Task: estimate the ML-HSE06 hybrid DFT result for Rb3TlSc2S6 (space group P-3m1).
Answer: estimated electronic band gap 1.70 eV

Task: estimate the ML-GW (G0W0@r2SCAN) result for Pb2ZnO3 (space group Cc).
Answer: estimated electronic band gap 3.36 eV

Q: What does ML-HSE06 hybrid DFT give for C28H8F10Se4 (space group P-1)?
A: The estimated electronic band gap is 1.58 eV.

Task: estimate the ML-G0W0 with spin-orbit coupling result for CuGeAu (space group C2/c).
Answer: estimated electronic band gap 0.26 eV

Q: What does ML-HSE06 hybrid DFT give for C5H7Br3As2 (space group Ia-3)?
A: The estimated electronic band gap is 3.80 eV.

Q: What does ML-HSE06 hybrid DFT give for BaCu3Ga2Sb2O12 (space group Pn-3)?
A: The estimated electronic band gap is 3.60 eV.

Task: estimate the ML-HSE06 hybrid DFT result for NdMoO4Cl (space group Cm) (remark: 4f levels left out).
Answer: estimated electronic band gap 4.03 eV

Task: estimate the ML-HSE06 hybrid DFT result for KLiZnCl4 (space group P21/m).
Answer: estimated electronic band gap 6.10 eV

Task: estimate the ML-HSE06 hybrid DFT result for P2Te3 (space group P63cm).
Answer: estimated electronic band gap 0.63 eV

Task: estimate the ML-HSE06 hybrid DFT result for C3H7O8Yb (space group P-1).
Answer: estimated electronic band gap 4.85 eV

Task: estimate the ML-HSE06 hybrid DFT result for Li2Mg5N4 (space group I-42m).
Answer: estimated electronic band gap 2.93 eV

Task: estimate the ML-HSE06 hybrid DFT result for Ta8Sb3W2C5 (space group Pm).
Answer: estimated electronic band gap 0.00 eV